Predictions of a model fitted to DFT (not calculations)

Crystal & Symmetry & System & Functional & Remark & Result \\
\hline
Ni$_3$Sn$_4$ (100) (C2/m)/molybdenum digermanide (001) (Pnma) interface, lattice match 2 & - & - & ML-r²SCAN+rVV10 & this method failed a lab check & work of separation 3.08 J/m² \\
La$_2$SeS$_2$ & P-3m1 & - & ML-r2SCAN & without LO-TO splitting & highest zone-center phonon frequency 256 cm⁻¹ \\
Rb$_2$KLaBr$_6$ & R-3 & - & ML-r²SCAN+rVV10 & - & hole mass 7.7 m_e \\
ScHfInAl & P4mm & neutral indium vacancy defect (Vac$_\text{In}$), In-rich & ML-r2SCAN & - & formation energy 2.15 eV \\
CuZn (110) on ZrO2-terminated cubic perovskite-type barium zirconate (001) & - & - & ML-r²SCAN+rVV10 & this method failed a lab check & work of separation 0.97 J/m² \\
(0001) Mo$_2$InC surface & P6$_3$/mmc & - & an ML model of the study of adsorption in HSE06+D4 (starting from r²SCAN's structures) & - & adsorption energy of O by HSE06+D4 -1.69 eV \\
EuSnTeO6 & P312 & (11-20) surface & ML-r2SCAN & - & surface energy 0.83 J/m² \\
(130) DyTiBr$_5$Cl surface & Cmc2$_1$ & - & ML-r²SCAN+rVV10 & 4f levels left out & ionization potential 5.70 eV \\